{"compound": "HgRbGe₂HF₁₂", "space_group": "P1̄, triclinic", "method": "ML-hybrid DFT (HSE06)", "predicted band gap Eg [eV]": 4.99}
{"compound": "Ga₆Sb₆Te₂S", "space_group": "P4/mmm, tetragonal", "method": "ML-DD-r²SCANH with spin-orbit coupling", "predicted band gap Eg [eV]": 0.68}